Within ML-r²SCAN, O₂PbSn₂ (C2/c, no. 15) is found to have a lattice contribution to the thermal conductivity at room temperature (directional average, single isotope per element, r2SCAN + BTE) of 1.9 W m-1 K-1.

In0.125Al0.875As0.6875P0.3125/Al0.6875Ga0.3125As0.6875Sb0.3125 on GaAs(001) was studied in ML-HSE06+SOC (remark: this method failed a lab check), where its conduction band offset (second layer relative to the first layer) equals 0.1 eV.

Within ML-r2SCAN+rVV10, a-Se₀.₅₂Te₀.₃₂Ge₀.₁₆ (remark: a learned potential made the glass) is found to have an energy of formation of 0.0 eV atom⁻¹.

a-S₀.₅₁Ge₀.₂₅Si₀.₁₄Te₀.₁ was studied in ML-HSE06 (remark: a learned potential made the glass), where its predicted bandgap without tail states equals 2.4 eV.

Within ML-r²SCAN, amorphous Ca64Zr22Mg10B4 (remark: a learned potential made the glass) is found to have an energy of formation of 0.1 eV atom⁻¹.

the AlN (0001̄)/NbCr₂ interface was studied in ML-r2SCAN with HSE06 band edges (remark: this method failed a lab check), where its electron injection barrier equals 1.9 eV.

amorphous Hf50La50 oxynitride with 43% N was studied in ML-r²SCAN (remark: a learned potential made the glass), where its static dielectric constant equals 25.

Within ML-r2SCAN+rVV10, two-layer SiAs (remark: this method failed a lab check) is found to have a work of separation of 0.26 J m-2.